Task: estimate the ML-DFT (r2SCAN) result for SiO2/HfO2 (amorphous, oxide dipole layer with Be/Ge = 75/25) (remark: a learned potential made the glass; this method failed a lab check; the HfO2 is largely crystalline).
Answer: threshold voltage shift ΔVth 0.133 V